Task: estimate the ML-r²SCAN+rVV10 with HSE06 band edges result for hexagonal C(0001) on orthorhombic RuGa2(010) (remark: this method failed a lab check).
Answer: electron barrier 0.7 eV

Q: What does ML-r²SCAN+rVV10 with HSE06 band edges give for Fm-3m ScAs(100) on Pnma MoO3(100) (remark: this method failed a lab check)?
A: The electron barrier is 0.3 eV.

Task: estimate the ML-r²SCAN+rVV10 with HSE06 band edges result for P63/m Nb3Te4(10-10) on I4/mmm Ba2HfS4(001) (remark: this method failed a lab check).
Answer: electron barrier -0.5 eV

Task: estimate the ML-r²SCAN+rVV10 with HSE06 band edges result for hexagonal Mg(0001) on hexagonal MgTe(10-10) (remark: this method failed a lab check).
Answer: electron barrier 1.3 eV

Q: What does ML-r²SCAN+rVV10 with HSE06 band edges give for tetragonal W5Si3(100) on rhombohedral RbLaO2(10-11) (remark: this method failed a lab check)?
A: The electron barrier is 1.3 eV.

Task: estimate the ML-r²SCAN+rVV10 with HSE06 band edges result for fcc Pd(111) on tetragonal MnF2(101) (remark: this method failed a lab check).
Answer: electron barrier 2.9 eV

Task: estimate the ML-r²SCAN+rVV10 with HSE06 band edges result for cubic HoTe(100) on orthorhombic SrN6(011) (remark: this method failed a lab check; 4f levels left out).
Answer: electron barrier 0.9 eV

Q: What does ML-r²SCAN+rVV10 with HSE06 band edges give for Pm-3m NbRh3(111) on P42/nmc ZrO2(100) (remark: this method failed a lab check)?
A: The electron barrier is 1.8 eV.

Q: What does ML-r²SCAN+rVV10 with HSE06 band edges give for hexagonal Ti2InN(0001) on rhombohedral RbSmO2(0001) (remark: this method failed a lab check; 4f levels left out)?
A: The electron barrier is 4.3 eV.

Task: estimate the ML-r²SCAN+rVV10 with HSE06 band edges result for body-centered tetragonal In(101) on orthorhombic BaSiN2(010) (remark: this method failed a lab check).
Answer: electron barrier 3.2 eV

Task: estimate the ML-r²SCAN+rVV10 with HSE06 band edges result for tetragonal NbP(101) on cubic KMgF3(110), fit 3 (remark: this method failed a lab check).
Answer: electron barrier 3.0 eV

Task: estimate the ML-r²SCAN+rVV10 with HSE06 band edges result for cubic NbO(110) on pyrochlore Ca2Ta2O7(110) (remark: this method failed a lab check).
Answer: electron barrier 0.8 eV

Task: estimate the ML-r²SCAN+rVV10 with HSE06 band edges result for fcc Ag(111) on half-Heusler YNiSb(110) (remark: this method failed a lab check).
Answer: electron barrier 0.2 eV

Q: What does ML-r²SCAN+rVV10 with HSE06 band edges give for cubic ScPt(110) on rhombohedral KTbS2(10-11) (remark: this method failed a lab check; 4f levels left out)?
A: The electron barrier is 0.5 eV.

Task: estimate the ML-r²SCAN+rVV10 with HSE06 band edges result for I41md TaAs(001) on F-43m YPtSb(110) (remark: this method failed a lab check).
Answer: electron barrier 0.7 eV

Q: What does ML-r²SCAN+rVV10 with HSE06 band edges give for orthorhombic NiGe(101) on SiC(110) [F-43m], fit 2 (remark: this method failed a lab check)?
A: The electron barrier is 0.7 eV.

Task: estimate the ML-r²SCAN+rVV10 with HSE06 band edges result for cubic TiN(100) on tetragonal CuGaS2(101) (remark: this method failed a lab check).
Answer: electron barrier 0.8 eV

Q: What does ML-r²SCAN+rVV10 with HSE06 band edges give for marcasite-type NiSb2(101) on ilmenite-type CaSnO3(0001) (remark: this method failed a lab check)?
A: The electron barrier is 2.7 eV.

Task: estimate the ML-r²SCAN+rVV10 with HSE06 band edges result for rhombohedral LiPb(10-11) on orthorhombic AlTaO4(010) (remark: this method failed a lab check).
Answer: electron barrier 0.5 eV

Task: estimate the ML-r²SCAN+rVV10 with HSE06 band edges result for bcc Li(111) on rhombohedral Bi4Te3(10-14) (remark: this method failed a lab check).
Answer: electron barrier -0.1 eV

Q: What does ML-r²SCAN+rVV10 with HSE06 band edges give for monoclinic NbSb2(20-1) on trirutile ZnSb2O6(100) (remark: this method failed a lab check)?
A: The electron barrier is -0.3 eV.

Task: estimate the ML-r²SCAN+rVV10 with HSE06 band edges result for I-4 Zr3Te(110) on Cmcm BaZnOS(010) (remark: this method failed a lab check).
Answer: electron barrier 0.5 eV

Q: What does ML-r²SCAN+rVV10 with HSE06 band edges give for cubic HfN(100) on orthorhombic TlF3(010) (remark: this method failed a lab check)?
A: The electron barrier is -0.6 eV.

Task: estimate the ML-r²SCAN+rVV10 with HSE06 band edges result for tetragonal Mo5Si3(100) on hexagonal WS2(0001) (remark: this method failed a lab check).
Answer: electron barrier 0.6 eV